a-Ta0.9Zr0.1O1.49N0.64/SiGe3 by ML-r2SCAN with hybrid band edges (remark: a learned potential made the glass; this method failed a lab check) -> CBM of the insulator relative to the semiconductor 0.77 eV